# ML-estimated electron effective mass of AgCl0.1Br0.9 (Fm-3m): 0.150 m_e
# ML-estimated electron effective mass of CdKSb (P6_3/mmc): 0.064 m_e